Rough figures, taken from calculations and perturbed at random

[approximate r2SCAN] zinc-blende CdTe, Ag interstitial carrying total charge +1: migration barrier (in all three dimensions) = 0.14 eV
[approximate r2SCAN] Si2N2O in Cmc21, migration of interstitial potassium, orthorhombic, charge +1: migration energy (along [0 0 1]) = 1.27 eV
[approximate r2SCAN] TiO2 in P42/mnm, Na migration by the interstitial mechanism, rutile, charge +1: rate-limiting migration barrier (along [0 0 1]) = 0.11 eV
[approximate HSE06] quartz-type GeO2, +4 state of Hf atom at an interstitial site: activation energy for migration (along [0 0 1]) = 0.97 eV
[approximate r2SCAN] CaF2, Cu_Ca bound to a nearest-neighbour Ca vacancy in the -2 charge state, fluorite-type, unpaired electrons: 1: migration barrier (in all three dimensions) = 1.59 eV
[approximate HSE06] MgO, S_O + V_O complex [0], rock-salt: hopping barrier for long-range diffusion (in all three dimensions) = 5.45 eV
[approximate r2SCAN] TiN in Fm-3m, substitutional Ni on the Ti sublattice diffusing with a Ti vacancy, rock-salt: rate-limiting migration barrier (in all three dimensions) = 2.63 eV
[approximate r2SCAN] La2O3 in P-3m1, N hopping via vacancies, hexagonal, on O's site, paired with a vacancy of O, charge +1: hopping barrier for long-range diffusion (within the (0 0 1) plane) = 0.39 eV
[approximate r2SCAN] ZnTe in F-43m, Sb_int in charge state +1, zinc-blende: energy barrier for diffusion (excluding formation) (in all three dimensions) = 0.89 eV
[approximate r2SCAN] HfO2 in Pca21, substitutional Mg on the Hf sublattice diffusing with a Hf vacancy with charge -6, polar orthorhombic (remark: The guest and the vacancy have formal charges of one sign, so they may repel, and be kept together only by the definition): rate-limiting migration barrier (along [0 0 1]) = 2.94 eV
[approximate HSE06] SiGe in F-43m, Zn in interstitial configuration carrying total charge 0, ordered zinc-blende: migration enthalpy (in all three dimensions) = 0.66 eV
[approximate r2SCAN] hafnon, HfSiO4, Zr interstitial in charge state +2: kinetic barrier to long-range diffusion (along [0 0 1]) = 0.33 eV
[approximate r2SCAN] fcc Pt, Zn_Pt-V_Pt pair: migration enthalpy (in all three dimensions) = 1.09 eV
[approximate r2SCAN] θ-Al2O3, mobile interstitial Co in charge state 0, unpaired electrons: 1: migration barrier (along [0 1 0]) = 0.09 eV
[approximate r2SCAN] YOF in R-3m, In on interstitial sites carrying total charge +1, rhombohedral: rate-limiting migration barrier (within the (0 0 1) plane) = 1.22 eV
[approximate HSE06] orthorhombic YF3, Zn_i in the +2 charge state: migration barrier (along [0 1 0]) = 1.3 eV
[approximate r2SCAN] LaAlO3, Ga in interstitial configuration with charge +3, rhombohedral: hopping barrier for long-range diffusion (along [1 2 -1]) = 0.65 eV
[approximate r2SCAN] wurtzite GaN, As_int(+3): activation energy for migration (within the (0 0 1) plane) = 0.68 eV
[approximate r2SCAN] monoclinic ZrO2, Fe in interstitial configuration in the +3 charge state, unpaired electrons: 3 (remark: If the spin changes on the way, to 5 unpaired electrons, the barrier in r2SCAN could be as low as 2.87 eV; If the spin changes on the way, to 5 unpaired electrons, the barrier in HSE06 could be as low as 2.59 eV): energy barrier for diffusion (excluding formation) (along [1 0 1]) = 3.69 eV
[approximate HSE06] Y3Al5O12 in Ia-3d, interstitial As in charge state -1, garnet (remark: In r2SCAN a form with the displaced host atom further from the guest, or the host further rearranged, lies up to 0.4 eV below the lowest compact form; The lowest form's or the saddle's largest moves, in the smaller cell and then in HSE06, add up to over 0.8 Å, so HSE06's value is less sure): migration enthalpy (in all three dimensions) = 0.91 eV
[approximate r2SCAN] bixbyite Y2O3, +6 state of mobile interstitial W (remark: In r2SCAN a form with the displaced host atom further from the guest, or the host further rearranged, lies up to 0.9 eV below the lowest compact form): migration barrier (in all three dimensions) = 2.23 eV
[approximate r2SCAN] Ti, Cu on the Ti site paired with a Ti vacancy, hcp: energy barrier for diffusion (excluding formation) (within the (0 0 1) plane) = 1.07 eV
[approximate r2SCAN] HfZrO4 in Pc, P migration by the interstitial mechanism, ordered ferroelectric, charge +5 (remark: r2SCAN's barrier changed by -0.33 eV from the smaller supercell to the larger, so it may not be converged in the cell's size): migration barrier (along [1 0 0]) = 1.27 eV
[approximate r2SCAN] Mo in Im-3m, B migration by the interstitial mechanism, bcc: migration barrier (in all three dimensions) = 1.34 eV